Surrogate-model predictions for materials that may not exist

Ba6Sb5P8S3 [Pm] / ML-r2SCAN+rVV10 / formation energy with spin-orbit coupling: -1.06 eV/atom
monoclinic AuAs$_{2}$S$_{2}$ [P2$_{1}$/m] / ML-r2SCAN+rVV10 / formation energy with spin-orbit coupling: -0.05 eV/atom